# Neural-network predictions for known or invented materials

When the (10-17) surface plane of ScCl (scandium chloride) [R-3m] is calculated with ML-DFT (r2SCAN), the OOH adsorption energy using the regularized-restored SCAN (r²SCAN) functional is 2.9 eV. We ran ML-r2SCAN+rVV10 on the Na(110)–baddeleyite-type ZrO2(−111) interface (remark: this method failed a lab check) and found that its ideal work of separation (W_sep) is 0.7 J m-2. When Ce6Nb6Mo10Ir21 intermetallic [R3m] is calculated with ML-DFT (r2SCAN), the predicted E_gap is 0.0 eV. When the (001) surface of Hf4ZrN5 [I4/m] is calculated with an ML model of the study of adsorption in HSE06 (starting from r2SCAN's structures), the adsorption energy E_ads of N at the HSE06 level is 0.2 eV.